trigonal NaInNpF$_6$ (space group P$\bar{3}$1c) | ML-HSE06 hybrid DFT | estimated band gap E$_g$: 3.58 eV
MnSiP2 (space group Pna21) | ML-HSE06 with spin-orbit coupling where it matters, averaged at 300 K, over all directions | direction-averaged hole mass from HSE06: 1.05 m_e
MgP2N4 (space group I-42d) | ML-r2SCAN meta-GGA | optical dielectric constant: 4.13
orthorhombic MgGa$_2$Sb$_2$Te (space group Imm2) | ML-HSE06 hybrid DFT | estimated band gap E$_g$: 1.30 eV
trigonal Al$_2$VTe$_4$ (space group P$\bar{3}$m1) | ML-HSE06 hybrid DFT | estimated band gap E$_g$: 1.63 eV
Mo2Ge4O7(VO4)4 (space group P-1) | ML-r²SCAN+U | modulus of elasticity in shear: 55 GPa
Mn$_3$Co on an a-ZrO$_2$ substrate | ML-r2SCAN meta-GGA (remark: a learned potential made the glass; this method failed a lab check) | effective workfunction Φ$_{eff}$: 4.26 eV
rhombohedral SrSn$_2$As$_2$(0001)/emplectite BiCuS$_2$(001) | ML-r²SCAN+rVV10 with HSE06 band edges (remark: this method failed a lab check) | n-type barrier height: -0.19 eV
a-Y$_{0.6}$Al$_{0.4}$O$_{1.5}$ on GaN | ML-r²SCAN with hybrid band edges (remark: a learned potential made the glass; this method failed a lab check) | conduction-edge offset (insulator relative to the semiconductor): 1.79 eV
junction between β-AlGaO$_3$ and β-Al$_{1.5}$In$_{0.5}$O$_3$ on a (010) β-Al$_{0.75}$In$_{0.25}$GaO$_3$ substrate | an ML model of a dielectric-dependent hybrid with spin–orbit coupling (remark: this method failed a lab check) | valence-band offset (first layer minus the second layer): 0.25 eV
tetragonal ScTi$_4$Mg$_2$ (space group I4/mmm) | ML-r2SCAN meta-GGA | estimated band gap E$_g$: 0.00 eV
rhombohedral Ta$_8$Pt$_2$C$_7$(10$\bar{1}$7) surface (space group R$\bar{3}$m) | ML-r2SCAN meta-GGA | r²SCAN adsorption energy of F: -1.80 eV
trigonal RaSb$_2$O$_6$(0001) surface (space group P$\bar{3}$1m) | ML-r²SCAN+rVV10 | ionization energy: 4.60 eV
tetragonal TlAgPd$_2$F$_6$ (space group P4/mmm) | ML-r²SCAN+U | hole mass: 1.79 m_e
tetragonal CaSr$_2$MnO$_5$ (space group I4/mcm) | ML-r²SCAN+U | hole mass: 3.5 m_e
tetragonal La$_2$MnCo$_3$Ge$_4$ (space group P$\bar{4}$m2) | ML-r2SCAN meta-GGA | formation energy per atom: -0.52 eV atom⁻¹